Machine-learning estimates, not calculations

| compound | symmetry | system | theory | remark | result |
|---|---|---|---|---|---|
| β-silicon nitride | P63/m | (As(N)–Al(Si)) defect complex | surrogate hybrid DFT (HSE06) | - | complex binding energy (positive = bound) for E_F at the VBM 2.02 eV |
| wurtzite AlN | P63mc | Mo on Al's site next to interstitial K | ML-estimated hybrid DFT (HSE06) | shallow levels aren't counted | transition level ε(2-/-) measured from the VBM 5.52 eV |